Estimated by a model fitted to DFT

Q: What does ML-estimated r²SCAN+rVV10 give for Pm-3m ScAl3(100) on Cmcm V2B3(010)?
A: The work of separation is 5.1 J/m².

Task: estimate the ML-estimated r²SCAN+rVV10 result for an orthorhombic Cu2SnTe3(121)/hexagonal Zr(10-11) junction.
Answer: work of separation 2.7 J/m²

Task: estimate the ML-estimated r²SCAN+rVV10 result for a body-centered cubic K(111)/B1 KF(100) junction (remark: this method failed a lab check: work of separation).
Answer: work of separation 0.2 J/m²

Task: estimate the ML-estimated r²SCAN+rVV10 result for a body-centered cubic Nb(111)/α-V3S(101) junction.
Answer: work of separation 4.1 J/m²